Neural-network predictions for possibly hypothetical materials

Q: What does ML-r²SCAN+rVV10 give for a-Ti$_{0.35}$Ge$_{0.34}$Ta$_{0.31}$O$_{x}$ (remark: a learned potential made the glass)?
A: The modulus of elasticity in tension is 81 GPa.

Q: What does ML-r²SCAN+rVV10 give for amorphous Ge46S36Te18 (remark: a learned potential made the glass)?
A: The modulus of elasticity in tension is 28.7 GPa.

Q: What does ML-DFT-r2SCAN give for amorphous N80B10C10 (remark: a learned potential made the glass; the modulus is about 15% above a fully relaxed glass's)?
A: The modulus of elasticity in tension is 45.5 GPa.

Task: estimate the ML-r²SCAN+rVV10 result for a-Ge–Te–Se–S (12 at.% Ge, 37 at.% Te, 10 at.% Se and 41 at.% S) (remark: a learned potential made the glass).
Answer: modulus of elasticity in tension 16.3 GPa

Task: estimate the ML-r²SCAN+rVV10 result for a-GeSiSnO$_{x}$ (Ge:Si:Sn = 54:28:18) (remark: a learned potential made the glass).
Answer: modulus of elasticity in tension 56 GPa

Task: estimate the ML-r²SCAN+rVV10 result for amorphous Ge16Si9Te70Se5 (remark: a learned potential made the glass).
Answer: modulus of elasticity in tension 18.7 GPa

Q: What does ML-r²SCAN+rVV10 give for amorphous Si71Al16Cu13 oxide (remark: a learned potential made the glass)?
A: The modulus of elasticity in tension is 70 GPa.

Task: estimate the ML-r²SCAN+rVV10 result for amorphous Sn22Ge20Te50Se8 (remark: a learned potential made the glass).
Answer: modulus of elasticity in tension 24.9 GPa

Task: estimate the ML-DFT-r2SCAN result for a-Co–P–N (70 at.% Co, 13 at.% P and 17 at.% N) (remark: a learned potential made the glass; the modulus is about 15% above a fully relaxed glass's).
Answer: modulus of elasticity in tension 160 GPa

Q: What does ML-r²SCAN+rVV10 give for a-Si$_{0.71}$Al$_{0.17}$La$_{0.07}$B$_{0.05}$O$_{x}$ (remark: a learned potential made the glass)?
A: The modulus of elasticity in tension is 67 GPa.

Task: estimate the ML-r²SCAN+rVV10 result for a-Zn$_{0.36}$Sn$_{0.34}$Ge$_{0.22}$In$_{0.08}$O$_{x}$ (remark: a learned potential made the glass).
Answer: modulus of elasticity in tension 102 GPa

Task: estimate the ML-DFT-r2SCAN result for a-Zr–Mo–B (53 at.% Zr, 4 at.% Mo and 43 at.% B) (remark: a learned potential made the glass; the modulus is about 15% above a fully relaxed glass's).
Answer: modulus of elasticity in tension 152 GPa

Task: estimate the ML-DFT-r2SCAN result for a-Co–Ge–B–P (51 at.% Co, 15 at.% Ge, 22 at.% B and 12 at.% P) (remark: a learned potential made the glass; the modulus is about 15% above a fully relaxed glass's).
Answer: modulus of elasticity in tension 162 GPa

Task: estimate the ML-r²SCAN+rVV10 result for a-Zr$_{0.51}$Sr$_{0.49}$O$_{x}$ (remark: a learned potential made the glass).
Answer: modulus of elasticity in tension 83 GPa

Task: estimate the ML-r²SCAN+rVV10 result for a-Zr$_{0.39}$Hf$_{0.28}$Si$_{0.21}$Al$_{0.12}$O$_{x}$ (remark: a learned potential made the glass).
Answer: modulus of elasticity in tension 122 GPa

Task: estimate the ML-r²SCAN+rVV10 result for a-TeLaO$_{x}$ (Te:La = 77:23) (remark: a learned potential made the glass).
Answer: modulus of elasticity in tension 43.9 GPa

Q: What does ML-r²SCAN+rVV10 give for amorphous La87Au10Al3 oxide (remark: a learned potential made the glass)?
A: The modulus of elasticity in tension is 76 GPa.

Q: What does ML-DFT-r2SCAN give for Fe–La–B amorphous alloy (54 at.% Fe, 42 at.% La and 4 at.% B) (remark: a learned potential made the glass; the modulus is about 15% above a fully relaxed glass's)?
A: The modulus of elasticity in tension is 40.9 GPa.

Q: What does ML-r²SCAN+rVV10 give for amorphous Zr86Al14 oxynitride with 32% N (remark: a learned potential made the glass)?
A: The modulus of elasticity in tension is 150 GPa.

Q: What does ML-r²SCAN+rVV10 give for a-Co–C–H (36 at.% Co, 18 at.% C and 46 at.% H, ρ = 2.361 g/cm³) (remark: a learned potential made the glass)?
A: The modulus of elasticity in tension is 205 GPa.

Task: estimate the ML-r²SCAN+rVV10 result for a-La-Si-O-N (cation ratio La:Si = 58:42, N/(N+O) = 0.93) (remark: a learned potential made the glass).
Answer: modulus of elasticity in tension 103 GPa

Task: estimate the ML-r²SCAN+rVV10 result for a-Ti$_{0.52}$Hf$_{0.33}$Ta$_{0.15}$O$_{x}$ (remark: a learned potential made the glass).
Answer: modulus of elasticity in tension 125 GPa

Task: estimate the ML-r²SCAN+rVV10 result for amorphous In61Ga22Zn12Ge5 oxide (remark: a learned potential made the glass).
Answer: modulus of elasticity in tension 106 GPa

Q: What does ML-r²SCAN+rVV10 give for a-SiBPO$_{x}$ (Si:B:P = 86:10:4) (remark: a learned potential made the glass)?
A: The modulus of elasticity in tension is 59 GPa.